Calculated results with some random noise added

approximate HSE06 predicts that Hf on Si's site next to P on Si's site in beta-Si3N4 (space group P63/m) has an association energy for Hf_Si(0) + P_Si(+1) → Hf_Si–P_Si(+1) of 0.37 eV.
approximate HSE06 gives a complex of substitutional tin on the hafnium sublattice and a N_i interstitial in baddeleyite-type HfO2 (remark: N_i can rearrange into a lower defect) a binding energy associated with Sn_Hf(0) + N_i(-1) → Sn_Hf–N_i(-1) of 0.3 eV.
approximate HSE06 gives As substituting for Si paired with P on the Si site in 4H-SiC (space group P63mc) a binding energy (positive if they attract) (As_Si(+1) + P_Si(+1) → As_Si–P_Si(+2)) of -0.44 eV.
approximate HSE06 gives a complex of a F atom occupying an O site and Ti replacing a Zr atom in monoclinic ZrO2 a binding energy of the complex formed via F_O(+1) + Ti_Zr(-1) → F_O–Ti_Zr(0) of 0.31 eV.
approximate HSE06 gives substitutional Na on the Sr site and Al occupying one Ti site side by side in tetragonal SrTiO3 (remark: sensitive to the host's soft mode; the perfect host can distort, which the reference lacks) a binding energy for Al_Ti(-1) + Na_Sr(-1) → Al_Ti–Na_Sr(-2) of -0.12 eV.
approximate HSE06 gives a complex of an empty O lattice site and Zr occupying one In site at nearest-neighbour separation in bixbyite In2O3 a binding energy with pair and constituents neutral of -0.14 eV.
approximate HSE06 predicts that carbon at a silicon site beside a C_O substitution in low quartz (SiO2) has a pair binding energy for a Fermi level at mid-gap of 2.56 eV.
approximate HSE06 gives a vacancy of Si next to interstitial F in zinc-blende SiGe (space group F-43m) (an ordered alloy) (remark: v_Si–F_i(-1) can rearrange into a lower defect; F_i can rearrange into a lower defect) an energy lowering upon pairing, v_Si(0) + F_i(-1) → v_Si–F_i(-1) of 1.62 eV.
approximate HSE06 gives a complex of the V_Al defect and Ca at a site normally held by Al at nearest-neighbour separation in α-Al2O3 (remark: Ca_Al–v_Al(-4) may not be converged; Ca_Al–v_Al can rearrange into a lower defect; v_Al can rearrange into a lower defect) a binding energy with the Fermi level at the conduction band's bottom of -1.09 eV.
approximate HSE06 predicts that a complex of the C-on-P substitution and substitutional Si on the In site at nearest-neighbour separation in cubic InP (space group F-43m) has a binding energy for all-neutral constituents of 1.38 eV.
approximate HSE06 predicts that a nearest-neighbor pair of a K_Sn substitution and In at a Sn site in α-SnO has a binding energy (positive if they attract) (Fermi level at the conduction band's bottom) of -0.1 eV.
approximate HSE06 predicts that the C_Ga-O_N complex in wurtzite GaN has a binding energy of the complex formed via C_Ga(+1) + O_N(+1) → C_Ga–O_N(+2) of 0.36 eV.
approximate HSE06 predicts that Sb on Si's site next to Sn on Si's site in Si-I has a complex binding energy, Sb_Si(+1) + Sn_Si(0) → Sb_Si–Sn_Si(+1) of -0.08 eV.
approximate HSE06 predicts that F on O's site next to a vacancy of O in argutite (GeO2) has a binding energy, neutral complex from neutral partners of 1.15 eV.
approximate HSE06 gives N on S's site next to a vacancy of S in bulk 2H-MoS2 a pair binding energy at total charge +1 of 1.05 eV.
approximate HSE06 gives gallium replacing an aluminum atom next to scandium substituting for aluminum in wurtzite AlN a complex binding energy for total charge 0 of -0.2 eV.